ML-r2SCAN+rVV10 gives Al₃Si₄Sb₃ (space group P1, #1) a shear elastic modulus of 40 GPa.
ML-r2SCAN gives Tm₁₃In₂ intermetallic (space group Immm, #71) a shear elastic modulus of 31 GPa.